crystal	space group	theory	vibrational free energy F_vib at T = 50 K [meV per atom]
CuLi2S4	P2/m	ML-r²SCAN	41.9